Approximate values: calculated results with some random noise added.

Approximate r²SCAN (Ansatz, relaxing) puts the grain boundary segregation energy per defect for a (20-23) grain boundary in ruthenium where C occupies void 2 and S replaces the host atom at the compressed site at about -1.44 eV.
The approximate DFT (r2SCAN) value of the lowest energy found relative to the nearest-neighbour configuration for defects 4.28 Å apart in charge state +2 for the fluorine–hafnium complex (F_O–Hf_In) in bixbyite In2O3 (Ia-3) is about -0.05 eV.
The charge-state transition level (0/+) referenced to the VBM obtained with approximate hybrid DFT (HSE06) for the vacancy–hydrogen complex (Va_Al–H_i) in α-Al2O3 (remark: the host may rearrange around v_Al–H_i(+1)) is about 1.20 eV.
For a system consisting of gallium hopping between interstitial positions in ZrO2 (P21/c, monoclinic, triply positive), the approximate DFT (r2SCAN) upper limit of the migration energy for three-dimensional diffusion is 2.24 eV.
This section concerns Ni migration by the interstitial mechanism in InP (F-43m, zinc-blende, charge +1, unpaired electrons: 1), whose E_mig for 3D diffusion in approximate DFT (r2SCAN) is 0.6 eV.
The short answer is that the approximate r²SCAN (VASP, relaxed) ΔSBH for electrons for the Se-on-Si defect in atomic layer 3 (site 1, next to 4 Si atoms) of the Si/amorphous Ti0.50Si0.50 junction, wide sample 1 is -0.18 eV.
With the approximate r²SCAN+rVV10 with HSE06 band edges functional, the n-SBH for Ru(0001) in contact with NaCl(110) works out to about 2.6 eV.
The ΔSBH for electrons obtained with approximate HSE06+SOC for the S-for-Ge substitution at plane 4, site 5 (1 Ge + 3 Si coordination) in wide sample 3 of the a-Ti0.50(Si,Ge)0.50-on-Si0.5Ge0.5 contact is -0.4 eV.
Evaluating the barrier height for electrons going from AlN to Ba3Nb2O8 for R-3m Ba3Nb2O8(0001) on P63mc AlN(10-10) with approximate r²SCAN+rVV10 with HSE06 band edges gives about -2.7 eV.
If approximate hybrid DFT (HSE06) is used for the magnesium–magnesium complex (Mg_Hf–Mg_Hf) in baddeleyite-type HfO2 (remark: the host may rearrange around Mg_Hf–Mg_Hf(+1); a lower state of Mg_Hf–Mg_Hf(+1) may be missing; the host may rearrange around Mg_Hf–Mg_Hf(0)), the resulting charge-state transition level (0/+) under the CBM is about 5.17 eV.
We report the approximate DFT (r2SCAN) band offset shift (Al0.25Ga0.75N − GaN) for Mn in place of Al or Ga at the interface of Al0.25Ga0.75N on GaN(0001) (2.85×10¹⁴ per cm²) as 0.1 eV.
When the chlorine–vacancy complex (Cl_S–Va_Zn) in zinc-blende ZnS (F-43m) (remark: the host may rearrange around Cl_S–v_Zn(+1)) is treated with approximate DFT (r2SCAN), the charge-state transition level (-/+) referenced to the VBM is -0.2 eV.
If approximate HSE06+SOC is used for the S-doped a-Ti0.50Si0.50/Si contact (sample 21, dopant on Si site 2 in plane 3, with 4 Si neighbors), the resulting impurity segregation energy from the bulk is -1.97 eV.
With exchange and correlation described by approximate hybrid DFT (HSE06), the ΔE_seg (bulk Si → interface) for interstitial H at the Si/Si0.75Ge0.25(001) interface (1.66×10¹⁴ cm⁻²) (remark: the alloy is an ordered stand-in) is -0.04 eV.
Next is H_i at the Si0.5Ge0.5/Si(110) heterointerface (1.19×10¹⁴ cm⁻²) (remark: the alloy is an ordered stand-in), where approximate hybrid DFT (HSE06) puts the impurity segregation energy (interface minus bulk Si0.5Ge0.5) at 0.03 eV.
For reference, the approximate hybrid DFT (HSE06) association energy (neutral defects, positive if bound) for the aluminum–hydrogen complex (Al_Si–H_i) in quartz (SiO2) (P3221) is 6.3 eV.
Our approximate r²SCAN (VASP, relaxed) estimate of the impurity segregation energy from the bulk for substitutional B on Si site 2 (2 Ti, 3 Ge and 1 Si neighbors) in the amorphous Ti0.33(Si,Ge)0.67 contact layer on Si0.5Ge0.5 (sample 3) is about -0.18 eV.
